SrRhGe2 in Cmcm | ML-r2SCAN | E_form -0.7 eV/atom
monoclinic C11H10ClNO3 in #4 | ML-r²SCAN+rVV10 | E_form -0.2 eV/atom
LaLuO3/KTaO3 on NdGaO3(001) | an ML model of a dielectric-dependent hybrid + SOC (remark: this method failed a lab check) | ΔEv (first layer relative to the second layer) 0.7 eV
orthorhombic Ca-Zn-Al compound CaZnAl2 in #63, neutral vacant aluminum site, under aluminum-rich conditions | ML-r2SCAN | defect formation enthalpy ΔHf 1.3 eV
tetragonal Sc-Ir compound Sc8Ir in #139, (110) facet | ML-r2SCAN | r²SCAN adsorption energy of H -1.2 eV
Al(111)/SnO2-terminated cubic perovskite-structured BaSnO3(001) stack | ML-r²SCAN+rVV10 with HSE06 band edges | n-SBH -0.5 eV
Sc2MnO5 in Cmc21 | ML-r²SCAN+rVV10 | shear modulus of elasticity 76 GPa
amorphous Sn15Se79As6 | ML-r²SCAN+rVV10 (remark: a learned potential made the glass) | per-atom formation energy -0.1 eV/atom
BiSbTe in Pca21, at 300 K | ML-r2SCAN | isotopically pure lattice thermal conductivity 1.3 W/(m·K)
tetragonal Ta8Nb7VNi2Rh2 in #121 | ML-r2SCAN | incompressibility 211 GPa
cubic scandium dodecaboride | ML-r2SCAN | resistivity ρ at 300 K 13 micro-ohm cm
a-Lu0.8Si0.2O0.64N0.64 gate dielectric on GaN | ML-r²SCAN with hybrid band edges (remark: a learned potential made the glass; this method failed a lab check) | electron barrier height 1.0 eV